Machine-learning estimates, not calculations

{"formula": "alpha-quartz GeO2", "case": "C on O's site next to Mg on Ge's site", "xc": "ML-predicted HSE06", "binding energy of the neutral pair [eV]": 3.69}